Zn₁₅CdFe₁₅Pd intermetallic in No. 187 was studied in ML-r²SCAN, where its resistivity ρ at 300 K equals 21.2 micro-ohm cm.
Mn₃NiBi₄ intermetallic in No. 166 was studied in ML-r²SCAN, where its resistivity ρ at 300 K equals 25.4 micro-ohm cm.
Within ML-GGA-PBEsol, Ti₂ZrC₃ (titanium zirconium carbide) in No. 164 is found to have a resistivity ρ at 300 K of 12.4 micro-ohm cm.
Within ML-r²SCAN, ThPdIn intermetallic in No. 189 is found to have a resistivity ρ at 300 K of 49 micro-ohm cm.
Lu₂Te (lutetium telluride) in No. 139 was studied in ML-r²SCAN, where its resistivity ρ at 300 K equals 51 micro-ohm cm.
Within ML-GGA-PBEsol, Cr3Si2Ni4Mo3P12 in P63/mmc is found to have a resistivity ρ at 300 K of 50 micro-ohm cm.
Within ML-r²SCAN, Si₂B₂N in No. 187 is found to have a resistivity ρ at 300 K of 12.9 micro-ohm cm.
ScSi (scandium silicide) in No. 63 was studied in ML-r²SCAN, where its resistivity ρ at 300 K equals 18.1 micro-ohm cm.